* La2Zn6Ge3 (P-62m): ML-PBEsol modulus of elasticity in tension 139 GPa
* monoclinic Pb8Pt3Rb6Se2Br30 (P21/m): ML-r²SCAN+rVV10 speed of longitudinal sound waves 2.38 km/s
* ZnTe2 (P63mc): ML-r²SCAN+rVV10 interband ε_2 at 3 eV 9.5
* monoclinic LaCaBa2Te4 (P2/m): ML-r²SCAN+rVV10 minimum Drude plasma frequency over polarization directions 2.68 eV